Estimated by a model fitted to DFT

{"formula": "bixbyite In2O3", "case": "Ge_In substitutional defect immediately neighbouring Se substituting for O", "xc": "ML-HSE06", "remark": "shallow levels aren't counted", "+5/+3 charge-state transition energy above the VBM [eV]": 0.44}
{"formula": "litharge-type SnO", "case": "I_O substitutional defect in the first coordination shell of one Mn atom in an interstitial position", "xc": "ML-HSE06", "remark": "shallow levels aren't counted", "thermodynamic charge transition level (+3/+2) from the valence band [eV]": 0.06}
{"formula": "La2O3", "sg": "P-3m1", "case": "+3 state of I(O) diffusing via V(O), hexagonal", "xc": "ML-estimated HSE06", "migration barrier [eV]": 1.88}
{"formula": "wurtzite AlN", "sg": "P63mc", "case": "nearest-neighbour configuration of an extra Cl atom between lattice sites and Y on the Al sublattice", "xc": "ML-estimated HSE06", "binding energy (positive if they attract) (Y_Al(0) + Cl_i(+1) → Y_Al–Cl_i(+1)) [eV]": 0.45}
{"formula": "silicon", "case": "Bi_Si-Mn_i complex", "xc": "ML-predicted HSE06", "energy released by the reaction Bi_Si(+1) + Mn_i(+1) → Bi_Si–Mn_i(+2) [eV]": -0.16}
{"formula": "anatase TiO2", "case": "Mn interstitial with charge 0", "xc": "surrogate HSE06", "migration barrier [eV]": 0.8}
{"formula": "sapphire (Al2O3)", "case": "C on Al's site next to interstitial Fe", "xc": "ML-predicted HSE06", "charge-neutral pair binding energy [eV]": 3.17}
{"formula": "monoclinic ZrO2", "sg": "P21/c", "case": "Ge_Zr substitution paired with a Co interstitial", "xc": "ML-HSE06", "remark": "shallow levels aren't counted", "transition level above valence band (+2/+1) [eV]": 2.67}
{"formula": "hafnon (HfSiO4)", "case": "Si_Hf substitutional defect and the W-on-Si substitution side by side", "xc": "ML-HSE06", "binding energy (positive if they attract) (Si_Hf(-2) + W_Si(-2) → Si_Hf–W_Si(-4)) [eV]": 0.48}
{"formula": "wurtzite GaN", "case": "Br substituting for N as a nearest neighbour of Sc substituting for Ga", "xc": "ML-predicted HSE06", "remark": "shallow levels aren't counted", "location of ε(+2/0) above the valence band edge [eV]": 2.88}
{"formula": "polar orthorhombic HfO2", "case": "first-neighbour pair formed by Li at a site normally held by Hf and interstitial Hf", "xc": "estimated HSE06", "remark": "shallow levels aren't counted", "location of ε(0/-1) above the valence band edge [eV]": 4.64}
{"formula": "CdTe", "sg": "F-43m", "case": "P migration by the interstitial mechanism, zinc-blende, charge +1", "xc": "ML-estimated r2SCAN", "energy barrier for diffusion (excluding formation) [eV]": 0.62}
{"formula": "SiGe, ordered as zinc blende (the real alloy is random)", "case": "C_Si substitution next to O substituting for Si", "xc": "ML-HSE06", "binding energy (positive if they attract) (between neutral defects) [eV]": 0.4}
{"formula": "ZnS", "sg": "F-43m", "case": "Ti_i with charge +1, zinc-blende", "xc": "ML-estimated r2SCAN", "migration barrier [eV]": 1.28}
{"formula": "rutile GeO2", "sg": "P42/mnm", "case": "missing Ge atom paired with a Mn interstitial", "xc": "ML-estimated HSE06", "binding energy (positive if they attract) (v_Ge(-4) + Mn_i(+2) → v_Ge–Mn_i(-2)) [eV]": 5.38}
{"formula": "3C-SiC", "case": "Al on Si's site next to Pt on C's site", "xc": "surrogate HSE06", "binding energy (positive if they attract) (between neutral defects) [eV]": 2.21}